compound & space group & method & compression modulus [GPa] \\
\hline
Nb4InGaC2 & P-6m2 & ML-DFT-r2SCAN & 178 \\
Al2Ge7Nb6Pd7Se2 & Immm & ML-DFT-r2SCAN & 136 \\
Sc4Au5Al & F-43m & ML-DFT-r2SCAN & 115 \\
Ag2Cl2HgS & Cmc2_1 & ML-r2SCAN+rVV10 & 38 \\